Machine-learning estimates for materials that may not exist (not simulated directly).

tungsten molybdenum selenide WMoSe$_4$ (P$\bar{3}$m1, No. 164), (0001) surface plane, from the bulk band edges
functional: ML-r2SCAN+rVV10
electron affinity: 4.1 eV

strontium vanadium oxide SrV$_2$O$_5$ (Pmmn, No. 59), (100) surface plane, from the bulk band edges
functional: ML-r2SCAN+U
electron affinity: 3.5 eV

radium niobium oxide Ra$_2$Nb$_2$O$_7$ (P2$_1$, No. 4), (001) surface plane, from the bulk band edges
functional: ML-r2SCAN
electron affinity: 2.1 eV

C$_{11}$H$_9$BrO$_4$(101) surface (P2$_1$, No. 4), from the bulk band edges
functional: ML-r2SCAN+rVV10
electron affinity: 3.2 eV

MgV3I6F2 (P422), (210) surface, from the bulk band edges
functional: ML-r2SCAN+U+rVV10
electron affinity: 3.2 eV

magnesium titanium oxide MgTi$_2$O$_5$ (Cmcm, No. 63), (001) surface plane, from the bulk band edges
functional: ML-HSE06
electron affinity: 2.7 eV

GeNdRbS$_4$(110) surface (P2$_1$, No. 4), from the bulk band edges
functional: ML-r2SCAN+rVV10
remark: 4f levels left out
electron affinity: 2.8 eV

Ag$_2$FeO$_4$Si(010) surface (Pmn2$_1$, No. 31), from the bulk band edges
functional: ML-HSE06
electron affinity: 4.1 eV

CaLaOP(100) surface (P4/nmm, No. 129), from the bulk band edges
functional: ML-r2SCAN
electron affinity: 2.1 eV

CaNa$_2$O$_6$Si$_2$(01$\bar{1}$5) surface (R$\bar{3}$, No. 148), from the bulk band edges
functional: ML-r2SCAN
electron affinity: 1.1 eV

indium gallium cobalt selenide InGaCo$_2$Se$_6$ (Pm, No. 6), (110) surface plane, from the bulk band edges
functional: ML-HSE06
electron affinity: 4.6 eV

barium silver sulfide BaAg$_2$S$_2$ (I4/mmm, No. 139), (112) surface plane, from the bulk band edges
functional: ML-HSE06
electron affinity: 3.1 eV

magnesium mercury zinc telluride MgHgZn$_2$Te$_4$ (I$\bar{4}$2m, No. 121), (211) surface plane, from the bulk band edges
functional: ML-HSE06
electron affinity: 3.9 eV

MgZn2O3 (Imm2), (010) surface, from the bulk band edges
functional: ML-HSE06
electron affinity: 3.9 eV

CsGeRhS$_2$Se$_2$(11$\bar{2}$0) surface (R3, No. 146), from the bulk band edges
functional: ML-r2SCAN+rVV10
electron affinity: 3.7 eV

Mg3Zn2F10 (Pmn21), (201) surface, from the bulk band edges
functional: ML-r2SCAN
electron affinity: 3.0 eV

AsLaO$_4$(30$\bar{1}$) surface (P2$_1$/m, No. 11), from the bulk band edges
functional: ML-HSE06
electron affinity: 2.3 eV

calcium platinum oxide Ca$_4$PtO$_6$ (R$\bar{3}$c, No. 167), (11$\bar{2}$0) surface plane, from the bulk band edges
functional: ML-r2SCAN
electron affinity: 1.2 eV

calcium hafnium oxide Ca$_2$Hf$_3$O$_8$ (C2/m, No. 12), (110) surface plane, from the bulk band edges
functional: ML-HSE06
electron affinity: 1.5 eV

silver zinc magnesium fluoride AgZnMgF$_6$ (C2/c, No. 15), (010) surface plane, from the bulk band edges
functional: ML-r2SCAN+U
electron affinity: 6.6 eV

Mg$_3$SSe$_2$(33$\bar{1}$) surface (Cc, No. 9), from the bulk band edges
functional: ML-r2SCAN+rVV10
electron affinity: 3.1 eV

SrNdInS3 (Pnma), (100) surface, from the bulk band edges
functional: ML-HSE06
remark: 4f levels left out
electron affinity: 3.1 eV

FGaO$_3$W(010) surface (P1, No. 1), from the bulk band edges
functional: ML-HSE06
electron affinity: 4.4 eV

lithium cerium vanadium oxide LiCeV$_4$O$_{12}$ (C2/c, No. 15), (010) surface plane, from the bulk band edges
functional: ML-r2SCAN+U
electron affinity: 5.4 eV

Ca$_2$O$_{12}$SbTi$_2$Y$_3$(100) surface (P4/m, No. 83), from the bulk band edges
functional: ML-HSE06
electron affinity: 2.0 eV

Cd$_2$Ge$_2$NP$_3$(11$\bar{1}$) surface (C2, No. 5), from the bulk band edges
functional: ML-r2SCAN
electron affinity: 4.3 eV

Ag2GaInSe4 (I-4), (102) surface, from the bulk band edges
functional: ML-r2SCAN
electron affinity: 5.0 eV

La$_7$Nb$_7$O$_{48}$PrTaTi$_8$(100) surface (P1, No. 1), from the bulk band edges
functional: ML-r2SCAN
remark: 4f levels left out
electron affinity: 3.6 eV

Ag$_4$HgS$_8$Si$_2$Zn(001) surface (P$\bar{4}$2m, No. 111), from the bulk band edges
functional: ML-HSE06
electron affinity: 3.7 eV

NiZrSnO6 (P6322), (10-10) surface, from the bulk band edges
functional: ML-HSE06
electron affinity: 5.9 eV

I$_3$P(0001) surface (R$\bar{3}$, No. 148), from the bulk band edges
functional: ML-r2SCAN+rVV10
electron affinity: 3.7 eV

strontium palladium iridium oxide Sr$_3$PdIrO$_6$ (C2/c, No. 15), (110) surface plane, from the bulk band edges
functional: ML-r2SCAN
electron affinity: 2.9 eV